According to ML-r2SCAN meta-GGA, the W2Si5 (110) surface [P4/mbm] has a work function of 4.38 eV. According to ML-r2SCAN meta-GGA, Ta7Fe10W [Amm2] has a formation energy of -0.05 eV per atom. At the ML-r2SCAN meta-GGA level, a neutral selenium vacancy (V_{Se}) in Ga2SrSe4 [Cccm] (Se-rich) shows a formation energy of 2.81 eV. At the ML-r2SCAN+rVV10 level, Ag2LiSr3K6I15 [Cmc21] shows a hole mass of 3.6 m_e. At the ML-HSE06 hybrid DFT level, TiPb2CsCl8 [P-1] shows a predicted band gap of 2.67 eV. According to ML-r2SCAN meta-GGA, the Ag3AsSe4 (110) surface [Pmn21] has an ionization potential of 5.38 eV. According to ML-r2SCAN meta-GGA, ZnAg2SiTeSe3 [Cm] has an electronic permittivity by r2SCAN of 7.79. According to ML-r2SCAN meta-GGA, Cs3AuIn6 [Pm-3m] has a formation energy of -0.24 eV per atom.